In place of calculations or measurements, all entries below give a machine-learned model's estimate of what the named method would yield. Some random noise has been added.

Entry for Au(001) bonded to rutile-type ZnF2(110) with B at a dose of 7.7e14 cm^-2 in between (remark: this method failed a lab check: a work of adhesion's change between two substrates): ML-predicted r2SCAN+rVV10 relaxed work of separation = 0.5 J/m².
The ML-predicted r2SCAN+rVV10 prediction for the impurity-modified work of separation of the RuAl(110)/Mg-ended KMgF3(001) (cubic perovskite structure) interface after the addition of C at a coverage of 0.75 ML (remark: this method failed a lab check: a work of adhesion's change between two substrates) is about 0.43 J/m2.
If ML-predicted r2SCAN+rVV10 is used for Zr-ended ZrB2(0001) (aluminium diboride structure) coated with Ba(110), with P at a dose of 1.3e15 cm^-2 at the boundary (remark: this method has passed no lab check, and failed one on pairs that react), the resulting relaxed separation energy per unit area is 2.2 J/m2.
For the Re(0001)/wurtzite-type AlN(11-20) stack with H at a coverage of 0.38 ML between the layers (remark: not checked against measurements), the relaxed separation energy per unit area at the ML-predicted r2SCAN level of theory is 1.6 J/m².
For reference, the ML-predicted r2SCAN+rVV10 interfacial work of separation (both surfaces relaxed, impurity retained by the one that binds it more strongly) for the Al(111)/CrB-type TaB(111) junction incorporating Cl impurities at 1.4e15 cm⁻² (remark: this method has passed no lab check, and failed one on pairs that react) is 1.3 J/m².
The value we adopt for the ML-predicted r2SCAN+rVV10 relaxed film-substrate work of separation of Nb2O5(111) (B-type pentoxide structure) coated with Ag(001), with 5.0e14 S atoms per square centimetre at the boundary (remark: this method failed a lab check: a work of adhesion's change between two substrates) is 0.4 J/m2.
The ML-predicted r2SCAN+rVV10 value of the impurity-modified work of separation for the Ni(001)/Y2SiO5(-111) (X2 oxyorthosilicate structure) junction incorporating 5.3e14 B atoms per square centimetre (remark: this method failed a lab check: a work of adhesion's change between two substrates) is about 1.67 J/m2.
[ML-predicted r2SCAN] The interfacial work of separation (both surfaces relaxed, impurity retained by the one that binds it more strongly) for Sr(001) on rock salt-type ZrC(001) with a sheet density of 7.0e14 H atoms per cm² trapped beneath the film (remark: not checked against measurements) is 1.0 J/m2.
The ML-predicted r2SCAN functional places the relaxed work of adhesion for the Au(111)/TaSi2(10-11) (C40 structure) interface after the addition of a sheet density of 1.4e15 S atoms per cm² (remark: not checked against measurements) at 0.0 J/m2.
The relaxed work of adhesion obtained with ML-predicted r2SCAN+rVV10 for Ag(001) on BeAl2O4(100) (olivine structure) with 2.1 atoms/nm² of Cl where the two meet (remark: this method failed a lab check: a work of adhesion's change between two substrates) is 0.8 J/m².
In the case of an overlayer of Ru(0001) on OsO2(110) (rutile structure) with H at a dose of 1.3e15 cm^-2 at the buried interface (remark: this method has passed no lab check, and failed one on pairs that react), the relaxed adhesion energy (work per area to split the interface, minimized over which surface keeps the impurity) from ML-predicted r2SCAN+rVV10 is about 1.53 J/m².
Entry for the Ba(110)-on-B-ended aluminium diboride-type VB2(0001) interface carrying 4.0e14 atoms/cm² of S (remark: not checked against measurements): ML-predicted r2SCAN work of separation after relaxation = 2.4 J/m2.
Q: What is the ML-predicted r2SCAN relaxed separation energy per unit area for FeB-type TiSi(001) coated with Ga(010), with 2.5 O atoms per square nanometre at the boundary (remark: not checked against measurements)? A: 1.3 J/m².
The predicted work of separation for a layer of TiAl(101) on a substrate of TaB(111) (CrB structure) with 0.75 ML of B sandwiched between them (remark: this method has passed no lab check, and failed one on pairs that react), using ML-predicted r2SCAN+rVV10, is 4.3 J/m2.
